ML estimates for known or invented materials:

Rb2BeGeTe4 in Pmn21 by ML-r2SCAN+rVV10 => bulk modulus B 20.5 GPa